According to ML-r2SCAN+rVV10, SrMnSb in P4/nmm has a formation enthalpy of -0.82 eV per atom.
According to ML-r2SCAN+rVV10, the CuHgBeTe3(131) surface in C2/m, No. 12 has a work function φ of 5.21 eV.